We used a machine-learned model to estimate what the named method would give for every value below; these are not calculations or measurements. Some random noise has been added.

The entry for diamond-cubic germanium (Fd$\bar{3}$m, no. 227) containing interstitial zirconium attached to a single AsV defect records the estimated DFT-HSE06 attachment energy (one extra neutral interstitial joining a neutral cluster, positive if bound) as 2.97 eV.
The table lists the estimated DFT-r2SCAN interface segregation energy for zinc on the Ge sublattice at an interface site in the Hf/Ge (001) stack (remark: an idealized interface) as -1.35 eV.
The estimated DFT-r2SCAN functional places the best-site segregation energy (interface minus semiconductor interior) for indium at a site normally held by Si at the Pt2Si (ThH2 type)/Si (111) interface (remark: an idealized interface) at -1.1 eV.
For a system consisting of Pb (001) bonded to Si-terminated A15-type Mo3Si (110) with 6.0e14 atoms/cm² of sulfur in between (remark: not checked against measurements), the estimated DFT-r2SCAN interfacial work of separation (both surfaces relaxed, impurity retained by the one that binds it more strongly) is 0.2 J m-2.
This section concerns the Bi–N complex (BiSi–NSi) in zincblende Si0.5Ge0.5 (an ordered alloy), whose binding energy (positive if they attract) (between neutral defects) in estimated DFT-HSE06 is 0.8 eV.
